Calculated results with some random noise added

## rhombohedral LaAlO₃, Hᵢ–N(O) complex
approximate hybrid DFT (HSE06) results
binding energy of the complex (positive means attraction) for neutral pair from neutral constituents: 5.22 eV

## diamond cubic Si (Fd-3m), Au on Si's site next to S on Si's site
approximate hybrid DFT (HSE06) results
(1-/0) acceptor level above the valence band: 0.74 eV